Estimated by a model fitted to DFT

Compound	System	Theory	Remark	Transition level below conduction band (+2/+1) [eV]
4H-SiC	substitutional S on the C site and O on the Si sublattice side by side	ML-predicted HSE06	shallow levels aren't counted	1.4